Estimates for ideal, clean interfaces

Calculations on F4̄3m InSb (110) with a Fd3̄m LuRh₂ (110) overlayer with ML-r2SCAN+rVV10 (remark: this method failed a lab check: work of separation) yield a work of interfacial separation of 2.43 J/m^2.

Calculations on Fm3̄m La (111) with an I4/mcm CuAl₂ (101) overlayer with ML-r2SCAN+rVV10 yield a work of interfacial separation of 2.5 J/m^2.

Calculations on Cmc2₁ Bi₂SiO₅ (100) with a C222₁ Y₃TaO₇ (010) overlayer with ML-r2SCAN+rVV10 yield a work of interfacial separation of 1.54 J/m^2.

With ML-r2SCAN+rVV10, we obtain for the Sc (0001)–WB (110) interface (remark: this method has passed no lab check, and failed one on pairs that react) a work of separation (WoS) of 4.16 J/m^2.

Calculations on Fm3̄m LaSe (100) with a Pm3̄m Ti₃AlN (100) overlayer with ML-r2SCAN+rVV10 yield a work of interfacial separation of 1.99 J/m^2.

With ML-r2SCAN+rVV10, we obtain for Fm3̄m ScB₁₂ (110) with a P6̄m2 WC (101̄0) overlayer a work of interfacial separation of 4.29 J/m^2.

With ML-r2SCAN+rVV10, we obtain for Cmcm ZrTe₅ (010) with a P3̄m1 TiSe₂ (0001) overlayer a work of interfacial separation of 0.22 J/m^2.

With ML-r2SCAN+rVV10, we obtain for Fd3̄m SrPd₂ (111) with a Fm3̄m Au (111) overlayer a work of interfacial separation of 2.16 J/m^2.